Machine-learning estimates, not calculations

At the estimated r2SCAN+rVV10 level, P6/mmm YGa2(11-20) on Fm-3m NaBr(110) (remark: this method failed a lab check: work of separation) shows an ideal work of separation (W_sep) of 0.5 J m-2.
At the estimated r2SCAN+rVV10 level, orthorhombic LaRh(111)/orthorhombic Nb3B4(001) shows an ideal work of separation (W_sep) of 3.11 J m-2.
At the estimated r2SCAN+rVV10 level, hexagonal WC(10-11)/orthorhombic YCuS2(001) (remark: this method failed a lab check: work of separation) shows an ideal work of separation (W_sep) of 1.43 J m-2.
At the estimated r2SCAN+rVV10 level, Pnma Ni2Si(101) on Cmce Bi2TeO6(110) (remark: this method failed a lab check: work of separation) shows an ideal work of separation (W_sep) of 2.21 J m-2.
According to estimated r2SCAN+rVV10, RuAl(110) on B-ended AlB2(0001) (aluminium diboride structure) (remark: this method has passed no lab check, and failed one on pairs that react) has a separation work of 4.13 J m-2.
At the estimated r2SCAN+rVV10 level, a Re(0001) coating on Sr-terminated orthorhombic perovskite-structured SrHfO3(101) (remark: this method failed a lab check: a work of adhesion's change between two substrates) shows a separation work of 1 J m-2.
According to estimated r2SCAN+rVV10, cubic Ni3Ge(111)/cubic LaB6(111) has an ideal work of separation (W_sep) of 2.48 J m-2.
At the estimated r2SCAN+rVV10 level, P-421c Pd4Se(001) on Fm-3m Ir(100) shows an ideal work of separation (W_sep) of 4.71 J m-2.
According to estimated r2SCAN+rVV10, NiAl(110) on HfO2(101) (tetragonal zirconia structure) (remark: this method failed a lab check: a work of adhesion's change between two substrates) has a separation work of 0.95 J m-2.
At the estimated r2SCAN+rVV10 level, cubic Ca(110)/rhombohedral RbErO2(10-14) (remark: this method failed a lab check: work of separation) shows an ideal work of separation (W_sep) of 0.87 J m-2.
According to estimated r2SCAN+rVV10, cubic MgPd(111)/CsCl-type TmTl(111) has an ideal work of separation (W_sep) of 2.6 J m-2.
At the estimated r2SCAN+rVV10 level, hexagonal PdTe(10-10)/cubic V3Ge(110) shows an ideal work of separation (W_sep) of 3.7 J m-2.